Calculated results with some random noise added

approximate r2SCAN run on ZnS [F-43m], As interstitial carrying total charge +1, zinc-blende finished: migration enthalpy (in all three dimensions) = 0.71 eV
approximate HSE06 run on beta-Si3N4, C on Si's site next to Ge on Si's site finished: binding energy (positive if they attract) (C_Si(-1) + Ge_Si(0) → C_Si–Ge_Si(-1)) = 0.19 eV
approximate HSE06 run on hexagonal La2O3, Hf occupying one La site with a single Zr atom replacing La as its nearest neighbour (remark: a level of Hf_La–Zr_La(-1) may be missing) finished: ε(0/-1) − E_V = 5.34 eV
approximate r2SCAN run on Sc2O3, +1 state of diffusing Au interstitials, bixbyite finished: migration energy (in all three dimensions) = 1.12 eV